Crystal; Space group; System; Theory; Result
orthorhombic Co2CuSc6; Immm, orthorhombic; -; ML-r2SCAN; magnitude of the spin polarization at the Fermi level 3.5 %
rhombohedral RuSc2V3; R-3m, rhombohedral; -; ML-r2SCAN; ρλ along the most favorable axis 10.6 ×10⁻¹⁶ Ω m²
orthorhombic Cs2Cu4PoSe4; Cmcm, orthorhombic; -; ML-r2SCAN; zero-point vibrational energy 21.0 meV/atom
monoclinic F5MoPb; P21/c, monoclinic; -; ML-r²SCAN+U; magnetic ordering temperature in the mean-field approximation 9.8 K
tetragonal AsBaPd3Rh4Sr19; I4/mmm, tetragonal; -; ML-r2SCAN; lightness in the CIE L*a*b* color space 74.8
SrAuSi3; I4mm; -; ML-r2SCAN; ρλ 18.3 ×10⁻¹⁶ Ω m²
SrCaSn4; Immm; -; ML-r2SCAN; elastic anisotropy (universal index) 1.46
tetragonal BMnTb; P4/nmm, tetragonal; -; ML-r2SCAN; spectral position of the reflectivity minimum 457 nm
Sc7Sn3As2; I4/mmm; -; ML-r2SCAN; absorption cross section per unit volume of a small sphere in water from 700 to 1350 nm 5.56 μm²/μm³
tetragonal Au2InSi3; P-4m2, tetragonal; -; ML-r2SCAN; ν 0.395
monoclinic zinc monoantimonide; C2/m, monoclinic; -; ML-r2SCAN; ε″ (interband, 2 eV) 17.7
AcScO3; P4212; -; ML-r²SCAN shifted to the HSE06 gap+SOC; predicted offset of the absorption onset above the band gap 0.226 eV
tetragonal CaLaZn; P4/nmm, tetragonal; -; ML-r2SCAN; total magnetic moment per atom 0.027 μB per atom
tetragonal O5PdW; P4/n, tetragonal; -; ML-r²SCAN shifted to the HSE06 gap; n (E ∥ c, λ = 589 nm) 2.72
Y3Ru4As4; I-43m; -; ML-r2SCAN; ε″ (interband, 3 eV) 14.1
Sr2NiPdGa; P4/mmm; -; ML-r2SCAN; reflectance (λ = 650 nm) 54.3 %
Y2Pd3PtZr2; P3m1; -; ML-r2SCAN; minimum plasma frequency 2.97 eV
monoclinic Au4La3Sr2; C2/m, monoclinic; -; ML-r2SCAN; reflectance (λ = 450 nm) 50.9 %
monoclinic Ni2Sb; C2/m, monoclinic; -; ML-r2SCAN; ρλ along the most favorable axis 8.7 ×10⁻¹⁶ Ω m²
tetragonal AuCu2GaO4; I-42m, tetragonal; -; ML-r2SCAN; VLT (10 nm film) 82.3 %
Cd2InRuO6; P21/c; at 300 K; ML-r2SCAN; volumetric specific heat at constant volume 2.78 MJ/(m³ K)
hexagonal BaIn9Pt2; P6/mmm, hexagonal; -; ML-r2SCAN; maximum plasma frequency 3.91 eV
LaAcAl2O6; P-1; -; ML-r2SCAN; formation enthalpy with spin-orbit coupling -3.55 eV/atom
trigonal Cl4Cs2I2Os; P3, trigonal; -; ML-r²SCAN+rVV10; energy separation to the next valence band of the same spin 0.391 eV